crystal, symmetry, system, method, remark, result
GaN channel with a Nb₀.₉Ga₀.₁O₂.₄ dielectric, -, -, ML-r2SCAN with hybrid band edges, a learned potential made the glass; this method failed a lab check, conduction band offset E_c(insulator) − E_c(semiconductor) 0.8 eV
BaNaAsSe₃, "P3̄, #147", -, ML-DFT-r2SCAN, -, E_f -1.2 eV atom⁻¹
GaAlN2, I-42d, interstitial H, ML-DFT-HSE06, further charges may be stable, (+1/0) thermodynamic transition level above the valence band edge 3.3 eV
TiCu₂Tl₂S₄, "P4₂/mcm, #132", temperature: 300, ML-DFT-r2SCAN, -, mean κ_lat at 300 K with no phonon–isotope scattering (r2SCAN phonon BTE) 0.6 W m⁻¹ K⁻¹
(110) BaVAlS₄ surface, "Imma, #74", -, ML-DFT-r2SCAN, -, VBM depth below vacuum 4.3 eV
SnBeAsP, "I2₁2₁2₁, #24", S on the As site, ML-DFT-HSE06, further charges may be stable, (+1/0) thermodynamic transition level above the valence band edge 1.0 eV
melt-quenched amorphous Si₀.₅₄B₀.₂₆Al₀.₂O₁.₇₇, -, -, ML-r2SCAN+rVV10, a learned potential made the glass, ΔE_form -2.9 eV atom⁻¹
vanadium(II) chloride (VCl₂), "Pnnm, #58", -, ML-r2SCAN+U and HSE06, -, static ε_r 4.6
melt-quenched amorphous germanium silicon yttrium oxynitride (Ge₀.₇₃Si₀.₂₄Y₀.₀₃O₀.₉₉₂N₀.₆₆₂), -, -, ML-DFT-r2SCAN, a learned potential made the glass, dielectric constant κ (static) 9
6H-SiC (0001̄)/Mo₃Ga interface, -, -, ML-r2SCAN with HSE06 band edges, this method failed a lab check, n-type barrier height 1.4 eV
Al0.9375Ga0.0625Sb/In0.6875Ga0.3125As0.25P0.75 on InAs(001), -, -, ML-HSE06 + SOC, this method failed a lab check, valence band offset E_v(first layer) − E_v(second layer) 0.3 eV
(0001) AlMgSbSe surface, "R3m, #160", from the bulk band edges, ML-DFT-r2SCAN, -, VBM depth below vacuum 5.0 eV
OsZr on amorphous ZrO2, -, -, ML-DFT-r2SCAN, a learned potential made the glass, work per unit area to separate the interface without relaxation 3.8 J/m²
interface between Ni (111) and VB (111), -, -, ML-r2SCAN+rVV10, this method failed a lab check, ideal work of separation 4.9 J/m²
In₂ZnPr₂, "Immm, #71", -, ML-DFT-r2SCAN, -, E_f -0.6 eV atom⁻¹
diamond (001)/Mo₂S₃ interface, -, -, ML-DFT-r2SCAN, -, specific interface energy γ_i 4.2 J/m²
Pb₃Mn₂MgCl₁₈, "Immm, #71", -, ML-r2SCAN+U+rVV10, -, E_f -1.3 eV atom⁻¹
Sm2ZrGe2Mo15As4, Immm, -, ML-DFT-r2SCAN, -, plasma frequency ω_p 3.4 eV
ScNiSi on Ge(001), -, -, ML-r2SCAN with HSE06 band edges, this method failed a lab check, n-type barrier height 0.4 eV
hexagonal Zr (0001) on monoclinic Gd₃BiO₃ (201̄), -, -, ML-r2SCAN+rVV10 with HSE06 band edges, this method failed a lab check; 4f levels left out, n-type barrier height 0.7 eV
cadmium telluride (CdTe), "P6₄22, #181", interstitial H, ML-DFT-HSE06, further charges may be stable, (+1/0) thermodynamic transition level above the valence band edge 1.0 eV
(112̄0) ZrMnO₃ surface, "R3̄, #148", from the bulk band edges, ML-r2SCAN+U, -, VBM depth below vacuum 6.0 eV
melt-quenched amorphous As₀.₄₁Se₀.₃₇Te₀.₁₂Ge₀.₁, -, -, ML-r2SCAN+D3, a learned potential made the glass, energy of formation per atom 0.0 eV atom⁻¹
InGaAs₂ (110)/PdSb interface, -, -, ML-DFT-r2SCAN, -, specific interface energy γ_i 0.6 J/m²
InAlSm₂O₆, "C2/m, #12", -, ML-r2SCAN+U, without LO-TO splitting, highest phonon wavenumber at q = 0 (without LO–TO splitting) 699 cm⁻¹
(203) InRuBaP surface, "P4/nmm, #129", -, ML-r2SCAN+rVV10, -, surface energy γ 0.9 J/m²
amorphous Si66Y27Sr7 oxide, -, -, ML-DFT-r2SCAN, a learned potential made the glass, estimated bandgap with tail states 4.7 eV
"monoclinic BiVO₄ (010) deposited on cubic BaSnO₃ (100), coincidence cell 3", -, -, ML-r2SCAN+rVV10 with HSE06 band edges, -, valence band offset E_v(film) − E_v(substrate) 0.2 eV
(010) InMg₂AsS₂ surface, "Imm2, #44", -, ML-DFT-r2SCAN, -, surface energy γ 0.6 J/m²
Al7S10, R32, -, ML-rev-vdW-DF2, -, E_f -1.1 eV atom⁻¹
Pt(111) on Al-ended Nb2AlC(0001) (211 MAX structure), -, -, ML-r2SCAN+rVV10, this method failed a lab check, ideal work of separation 5.0 J/m²
(110) PZrIr₄ surface, "F4̄3m, #216", -, ML-DFT-r2SCAN, -, work function φ 4.7 eV